Machine-learning estimates for possibly hypothetical materials:

| compound | space group | method | result |
|---|---|---|---|
| Sr₂Zr₃SnSi₄ | P4̄m2, tetragonal | ML-HSE06 | predicted band gap 0.00 eV |
| Ti₅PbC₄ | P6₃/mmc, hexagonal | ML-r2SCAN | shear modulus 131 GPa |